Estimates for ideal, clean interfaces

Calculations on cubic SrTiO3(110) on cubic Ge(110) with surrogate r²SCAN+rVV10 yield a work of separation of 1.27 J/m². With surrogate r²SCAN+rVV10, we obtain for hexagonal VP(10-10) on fcc Th(111) a work of separation of 2.77 J/m². Calculations on ferroelectric orthorhombic ZrO2(100) on rhombohedral BaNiF6(10-10) with surrogate r²SCAN+rVV10 yield a work of separation of 0.77 J/m². Calculations on zircon-type HfSiO4(100) on δ-ZnCl2(110) with surrogate r²SCAN+rVV10 yield a work of separation of 0.66 J/m². With surrogate r²SCAN+rVV10, we obtain for P6/mmm ScB2(11-20) on I4/mmm BaO2(001) (remark: this method failed a lab check: work of separation) a work of separation of 2.45 J/m². Calculations on tetragonal InGaAs2(001) [zincblende (100)] on cubic AlAs(100) with surrogate r²SCAN+rVV10 yield a work of separation of 1.74 J/m². With surrogate r²SCAN+rVV10, we obtain for spinel ZnCr2O4(110) on half-Heusler NdPdBi(110) a work of separation of 2.04 J/m². With surrogate r²SCAN+rVV10, we obtain for cubic Ni3Ge(100) on cubic LuPd(110) a work of separation of 4.17 J/m². With surrogate r²SCAN+rVV10, we obtain for orthorhombic TiGe2(111) on L12 CuAu3(100) a work of separation of 2.31 J/m². With surrogate r²SCAN+rVV10, we obtain for C2/c Pd5B2(100) on F-43m BeTe(110) (remark: this method failed a lab check: work of separation) a work of separation of 1.28 J/m². With surrogate r²SCAN+rVV10, we obtain for Sn(100) on a rock salt-type BaO(110) substrate (remark: this method failed a lab check: a work of adhesion's change between two substrates) a work of separation of 1.02 J/m². With surrogate r²SCAN+rVV10, we obtain for CsCl-type PrCd(111) on rhombohedral Y2C(0001) a work of separation of 1.71 J/m². With surrogate r²SCAN+rVV10, we obtain for α-Pa(101) on orthorhombic AuSn4(001) a work of separation of 2.49 J/m². With surrogate r²SCAN+rVV10, we obtain for hexagonal LaCu2(0001) on orthorhombic Sb2S3(100) (remark: this method failed a lab check: work of separation) a work of separation of 2.49 J/m². Calculations on Ir(001) on a Sc-ended aluminium diboride-type ScB2(0001) substrate with surrogate r²SCAN+rVV10 (remark: this method has passed no lab check, and failed one on pairs that react) yield a work of separation of 5.99 J/m². With surrogate r²SCAN+rVV10, we obtain for I41/amd Mo2N(101) on P-3m1 SnSe2(0001) (remark: this method failed a lab check: work of separation) a work of separation of 3.08 J/m². With surrogate r²SCAN+rVV10, we obtain for Im-3m Mo(110) on I4/mcm Nb5Ge3(211) a work of separation of 4.36 J/m². Calculations on defect chalcopyrite ZnAl2Te4(100) on orthorhombic SiSe2(110) with surrogate r²SCAN+rVV10 yield a work of separation of 0.18 J/m². With surrogate r²SCAN+rVV10, we obtain for A15 Nb3Au(110) on CsCl-type NdZn(110) a work of separation of 3.22 J/m². With surrogate r²SCAN+rVV10, we obtain for D0a TaNi3(010) on β′-NbRu(101) a work of separation of 5.22 J/m². With surrogate r²SCAN+rVV10, we obtain for MAX-phase Ti2AlN(0001) on trigonal La2O2Se(0001) (remark: this method failed a lab check: work of separation) a work of separation of 1.92 J/m². Calculations on MoSi2-type TaNi2(110) on cubic Li3Sb(111) with surrogate r²SCAN+rVV10 (remark: this method failed a lab check: work of separation) yield a work of separation of 1.72 J/m². Calculations on tetragonal Ti5Si4(100) on rhombohedral Sr2NI(0001) with surrogate r²SCAN+rVV10 (remark: this method failed a lab check: work of separation) yield a work of separation of 0.76 J/m². Calculations on fluorite-type PrH2(111) on cubic KZnF3(100) with surrogate r²SCAN+rVV10 (remark: this method failed a lab check: work of separation) yield a work of separation of 1.12 J/m².